Estimates, from a fitted model

# ML-estimated mean atomic volume [Å³/atom]; ML-estimated microhardness [GPa]
Rb2MgBr4 | 34 0.36
cubic Sc2Cu3Si3O12 (Ia-3d) | 10.5 12
NaH2C4N3O4 | 10.9 1.7
ordered LaSb0.25As0.75 | 30 3.7
monoclinic CaGe2H6S4N4 (P2_1/c) | 14.9 1.8
Cd3BHIO2 | 18.9 2.1
AsSnBr9 | 35 0.62
ZrCuP2 | 15.9 6.1